ML-HSE06 + spin-orbit coupling gives the In0.5Al0.1875Ga0.3125P–aluminum phosphide heterointerface, (001) orientation, at the in-plane lattice constant of GaAs (remark: this method failed a lab check) a valence band lineup (In0.5Al0.1875Ga0.3125P measured from AlP) of 0.30 eV.

ML-HSE06 gives Gd3AlSc4O12 (Pm) an estimated Eg of 6.11 eV.